Surrogate-model predictions

{"formula": "Im-3m Ir3Ge7(100) on P4/nmm BiOF(001)", "xc": "ML-predicted r²SCAN+rVV10", "remark": "this method failed a lab check: work of separation", "work of separation [J/m2]": 0.47}
{"formula": "face-centered cubic Au (110) with a D03 Fe3Si (100) overlayer", "xc": "ML-predicted r²SCAN+rVV10", "work of separation [J/m2]": 3.83}